Estimated by a model fitted to DFT

formula & functional & remark & result \\
\hline
Fdd2 gold(III) oxide (110) deposited on F$\bar{4}$3m cadmium sulfide (110) & surrogate r2SCAN+rVV10 & - & separation work 2.2 J/m^2 \\
tantalum(110) on top of Ta-terminated tantalum diboride (0001) & surrogate r2SCAN+rVV10 & this method has passed no lab check, and failed one on pairs that react & ideal work of separation (W$_{sep}$) 5.8 J/m^2 \\
P$\bar{6}$m2 gallium selenide (0001) deposited on Fm$\bar{3}$m cesium hexachlorostannate (111) & surrogate r2SCAN+rVV10 & - & separation work 0.2 J/m^2 \\
Fm$\bar{3}$m copper(110) deposited on Pm$\bar{3}$m LaPb$_{3}$(111) & surrogate r2SCAN+rVV10 & - & separation work 2 J/m^2 \\